Output of a DFT surrogate for possibly hypothetical materials

Calculations on Hg3Br2P5 [P1] with ML-r2SCAN meta-GGA yield a predicted bandgap energy of 1.34 eV.
Calculations on amorphous Nb63Ba37 oxide with ML-r2SCAN+rVV10 (remark: a learned potential made the glass) yield a mass per unit volume of 4.81 g/cm^3.